| crystal | symmetry | method | Young's modulus of elasticity [GPa] |
|---|---|---|---|
| Zr6VSb2 | P-62m, no. 189 | ML-DFT-r2SCAN | 124 |
| Ba3Y4O9 | R3, no. 146 | ML-DFT-PBEsol | 128 |